Surrogate-model predictions

Task: estimate the estimated r2SCAN+rVV10 result for Cmc21 MoP2(021) covered by P6/mmm TaB2(10-11).
Answer: interfacial work of separation 2.1 J/m²

Task: estimate the estimated r2SCAN+rVV10 result for Pm-3n Nb3Sn(110) on Pnma TiSi(001).
Answer: interfacial work of separation 4.1 J/m²

Task: estimate the estimated r2SCAN+rVV10 result for P212121 ZnO2H2(001) covered by I4/mmm NbGa3(101) (remark: this method failed a lab check: work of separation).
Answer: interfacial work of separation 1.3 J/m²

Task: estimate the estimated r2SCAN+rVV10 result for P63/mmc Mg(0001) covered by P63/mcm Y5Si3(0001).
Answer: interfacial work of separation 1.5 J/m²

Task: estimate the estimated r2SCAN+rVV10 result for Fm-3m DyH2(111) covered by Pm-3m RuAl(110).
Answer: interfacial work of separation 2.5 J/m²

Q: What does estimated r2SCAN+rVV10 give for Pm-3m MgAg(100) covered by Fm-3m Co2FeAl(110)?
A: The interfacial work of separation is 2.6 J/m².

Q: What does estimated r2SCAN+rVV10 give for F-43m GaN(110) covered by Pm-3m TmIn3(110) (remark: this method failed a lab check: work of separation)?
A: The interfacial work of separation is 2.1 J/m².

Q: What does estimated r2SCAN+rVV10 give for Fd-3m Si(100) covered by Fm-3m Pb(100) (remark: this method failed a lab check: work of separation)?
A: The interfacial work of separation is 1.2 J/m².